# ML estimates for possibly hypothetical materials (not simulated directly)

formula  symmetry  case  theory  result
LuAlO3  R-3  at 300 K  ML-r²SCAN  phonon thermal conductivity of the isotopically pure crystal 9.1 W/mK
ordered Sr0.2Ca0.8S  C2/m  -  ML-r2SCAN+rVV10  κ_L (avg., isotopically pure, 300 K, r2SCAN-BTE) 9.6 W/mK
N2Ge  I4/mcm  at 300 K  ML-r²SCAN  phonon thermal conductivity of the isotopically pure crystal 50 W/mK
In2Sc3O6N  P3m1  -  ML-r²SCAN  κ_L (avg., isotopically pure, 300 K, r2SCAN-BTE) 13.3 W/mK
Y3ErS4O2  P2/m  at 300 K  ML-r²SCAN  phonon thermal conductivity of the isotopically pure crystal 4.3 W/mK
Sr3In2O6  R-3c  at 300 K  ML-r2SCAN+U  phonon thermal conductivity of the isotopically pure crystal 3.3 W/mK
Cu2GeS3  C2/m  temperature: 300  ML-r²SCAN  κ_L (avg., isotopically pure, 300 K, r2SCAN-BTE) 4.5 W/mK
NiCo3F8  P-4m2  at 300 K  ML-r2SCAN+U  phonon thermal conductivity of the isotopically pure crystal 7.0 W/mK
C8H8N8S2Zn  P-1  at 300 K  ML-r²SCAN  phonon thermal conductivity of the isotopically pure crystal 1.13 W/mK
As4PdPtS8  Pmn21  -  ML-r2SCAN+rVV10  κ_L (avg., isotopically pure, 300 K, r2SCAN-BTE) 2.38 W/mK
Pb2SiO6  C2/c  at 300 K  ML-r²SCAN  phonon thermal conductivity of the isotopically pure crystal 1.78 W/mK
Sr7Sc7B2P7O38  R32  -  ML-r²SCAN  κ_L (avg., isotopically pure, 300 K, r2SCAN-BTE) 1.37 W/mK